Output of a DFT surrogate for known or invented materials:

With ML-r2SCAN+rVV10 with HSE06 band edges, we obtain for Pnma LaScO3(001) on P-62m NaO(10-10) a valence offset (film less substrate) of -0.24 eV. With ML-r2SCAN+rVV10, we obtain for Er5BS4 (I4/m) a shear modulus of 71 GPa. Calculations on rhombohedral AlF3 (10-11) on a tetragonal BaSe3 (100) substrate, lattice match 2 with ML-r2SCAN+rVV10 with HSE06 band edges yield a valence offset (film less substrate) of -6.03 eV. With ML-r2SCAN with HSE06 band edges, we obtain for an ErSb/3C-SiC (100) Schottky junction (remark: this method failed a lab check; 4f levels left out) an electron barrier of 0.50 eV.